A fitted model's guesses (not simulated directly)

Within ML-DFT-r2SCAN, a (100)-oriented Co5Ge surface [P-1] is found to have a surface energy of 1.9 J/m².
Si0.71875Ge0.21875Sn0.0625/Si0.96875Sn0.03125 on GaAs(001) was studied in ML-HSE06 with spin–orbit coupling (remark: this method failed a lab check), where its hole barrier from the first layer into the second equals 0.1 eV.